ML estimates (not first-principles results)

Bi(0001) on ZrO2(001) (baddeleyite structure) by ML-r2SCAN+rVV10 with HSE06 band edges => Schottky barrier height for electrons 1.41 eV
corundum-type Al₂O₃(0001)–Ce(001) interface by ML-r2SCAN+rVV10 with HSE06 band edges => Schottky barrier height for electrons 3.43 eV
Sn(100) on MgO(001) (rock salt structure) by ML-r2SCAN+rVV10 with HSE06 band edges => Schottky barrier height for electrons 3.94 eV
baddeleyite-type ZrO₂(111)–Rh(001) interface by ML-r2SCAN+rVV10 with HSE06 band edges => Schottky barrier height for electrons 1.86 eV
Sr-terminated SrHfO₃(010)–CuPd(110) interface by ML-r2SCAN+rVV10 with HSE06 band edges => Schottky barrier height for electrons 3.03 eV
rutile-type GeO₂(100)–Zn(0001) interface by ML-r2SCAN+rVV10 with HSE06 band edges => Schottky barrier height for electrons -0.23 eV
K-terminated KMgF₃(001)–TiN(001) interface by ML-r2SCAN+rVV10 with HSE06 band edges => Schottky barrier height for electrons 3.04 eV
Li₃PO₄(110)–Cu(111) interface by ML-r2SCAN+rVV10 with HSE06 band edges => Schottky barrier height for electrons 4.76 eV
BaO-terminated BaSnO₃(001)–Pb(111) interface by ML-r2SCAN+rVV10 with HSE06 band edges => Schottky barrier height for electrons -0.13 eV
La(111) on Ga2O3(0001) (corundum structure) by ML-r2SCAN+rVV10 with HSE06 band edges => Schottky barrier height for electrons 0.32 eV
LiTaO₃(11−20)–CoAl(110) interface by ML-r2SCAN+rVV10 with HSE06 band edges => Schottky barrier height for electrons 1.31 eV
Pb(001) on PbWO4(101) (scheelite structure) by ML-r2SCAN+rVV10 with HSE06 band edges => Schottky barrier height for electrons 1.84 eV